{"compound": "Tl₂ZnCoF₆", "space_group": "R3̄m", "method": "ML-hybrid DFT (HSE06)", "predicted band gap [eV]": 4.6}
{"compound": "Ga₈Ag₄Ge₂SbTe₃", "space_group": "P6̄2m", "method": "ML-hybrid DFT (HSE06)", "predicted band gap [eV]": 0.0}
{"compound": "YPdLaSe₃", "space_group": "Cmcm", "method": "ML-hybrid DFT (HSE06)", "predicted band gap [eV]": 1.1}
{"compound": "CaBeMo₂O₈", "space_group": "I4̄", "method": "ML-hybrid DFT (HSE06)", "predicted band gap [eV]": 4.7}
{"compound": "Mn₃ZrS₅", "space_group": "C2/m", "method": "ML-hybrid DFT (HSE06)", "predicted band gap [eV]": 1.2}
{"compound": "Sb₂O₂(SO₃)", "space_group": "P1", "method": "ML-G0W0 with spin-orbit coupling", "predicted band gap [eV]": 4.6}
{"compound": "CuRh₂S₄", "space_group": "Fd3̄m", "method": "ML-hybrid DFT (HSE06)", "predicted band gap [eV]": 0.0}
{"compound": "CsNpPuO6", "space_group": "C2/m", "method": "ML-hybrid DFT (HSE06)", "predicted band gap [eV]": 2.3}
{"compound": "Zr3TiN3", "space_group": "Cmcm", "method": "ML-hybrid DFT (HSE06)", "predicted band gap [eV]": 0.0}
{"compound": "BiGe9", "space_group": "P21/c", "method": "ML-hybrid DFT (HSE06)", "predicted band gap [eV]": 0.0}
{"compound": "KLiPaSe₃", "space_group": "Cmcm", "method": "ML-hybrid DFT (HSE06)", "predicted band gap [eV]": 2.5}
{"compound": "Na₂PO₂N", "space_group": "Cmcm", "method": "ML-hybrid DFT (HSE06)", "predicted band gap [eV]": 5.3}
{"compound": "Sr₁₂Ti₂Si₃N₆O₁₃", "space_group": "R3̄m", "method": "ML-hybrid DFT (HSE06)", "predicted band gap [eV]": 3.0}
{"compound": "Al₃Tl₃Po₂Te₄", "space_group": "I4/mcm", "method": "ML-hybrid DFT (HSE06)", "predicted band gap [eV]": 1.0}
{"compound": "ZrTh3S8", "space_group": "I4/mmm", "method": "ML-hybrid DFT (HSE06)", "predicted band gap [eV]": 1.9}
{"compound": "Ca3AsN", "space_group": "C2/m", "method": "ML-hybrid DFT (HSE06)", "predicted band gap [eV]": 1.6}
{"compound": "CaSnSe₃", "space_group": "R3̄", "method": "ML-GW (G0W0@r²SCAN)", "predicted band gap [eV]": 1.9}
{"compound": "Mg₃WN₄", "space_group": "Pmm2", "method": "ML-hybrid DFT (HSE06)", "predicted band gap [eV]": 3.2}
{"compound": "C15H11ClO", "space_group": "P-1", "method": "ML-hybrid DFT (HSE06)", "predicted band gap [eV]": 3.3}
{"compound": "Zn₃Sn₂Te₅", "space_group": "Cm", "method": "ML-hybrid DFT (HSE06)", "predicted band gap [eV]": 0.9}
{"compound": "K2SrZn2H8", "space_group": "R-3m", "method": "ML-DD-r²SCANH", "predicted band gap [eV]": 6.4}
{"compound": "Ba3NiW2O9", "space_group": "C2", "method": "ML-hybrid DFT (HSE06)", "predicted band gap [eV]": 1.3}
{"compound": "GaGeNbO6", "space_group": "P42nm", "method": "ML-hybrid DFT (HSE06)", "predicted band gap [eV]": 3.4}
{"compound": "Ba6TiGe2Pt3O18", "space_group": "P-1", "method": "ML-hybrid DFT (HSE06)", "predicted band gap [eV]": 3.3}
{"compound": "RbNaMg2As2", "space_group": "P4mm", "method": "ML-hybrid DFT (HSE06)", "predicted band gap [eV]": 1.7}
{"compound": "Zn₂HfO₄", "space_group": "Cc", "method": "ML-DD-r²SCANH with spin-orbit coupling", "predicted band gap [eV]": 5.2}
{"compound": "Ge2F5", "space_group": "C2/c", "method": "ML-hybrid DFT (HSE06)", "predicted band gap [eV]": 5.3}
{"compound": "Li₂BeGeO₄", "space_group": "Pc", "method": "ML-DD-r²SCANH", "predicted band gap [eV]": 8.7}
{"compound": "C14H14N4", "space_group": "P-1", "method": "ML-hybrid DFT (HSE06)", "predicted band gap [eV]": 3.5}
{"compound": "Zn₇P₁₀", "space_group": "Fdd2", "method": "ML-GW (G0W0@r²SCAN)", "predicted band gap [eV]": 2.1}
{"compound": "LaSb₃AsPO₁₄", "space_group": "R3̄m", "method": "ML-hybrid DFT (HSE06)", "predicted band gap [eV]": 4.4}
{"compound": "MgW9O24", "space_group": "R3", "method": "ML-hybrid DFT (HSE06)", "predicted band gap [eV]": 1.2}